# Estimates from a network trained on simulations (not first-principles results)

With ML-PBEsol, we obtain for hexagonal Ce₅ScN₆ (space group P6₃/mmc) a predicted energy band gap of 0.00 eV. With ML-r2SCAN, we obtain for monoclinic Ba₇Y₄HfTi₄O₂₄ (space group P2₁) a predicted energy band gap of 1.77 eV. Calculations on La3Y2Sb3 (space group P63/mcm) with ML-r2SCAN+rVV10 yield a predicted energy band gap of 0.00 eV. With ML-r2SCAN, we obtain for cubic ordered BaIn₀.₅Al₀.₅O₃ (space group Fm-3m) a predicted energy band gap of 0.00 eV. With ML-r2SCAN, we obtain for hexagonal SrAs₂O₄ (space group P-6) a predicted energy band gap of 4.01 eV. With ML-r2SCAN, we obtain for tetragonal Ca₁₀Be₃Zn₃O₁₆ (space group I4/mcm) a predicted energy band gap of 3.25 eV. Calculations on monoclinic GaSnO₂ (space group P2₁/c) with ML-r2SCAN+rVV10 yield a predicted energy band gap of 0.00 eV. Calculations on RbGaC9Te2 (space group R-3m) with ML-r2SCAN+rVV10 yield a predicted energy band gap of 0.00 eV.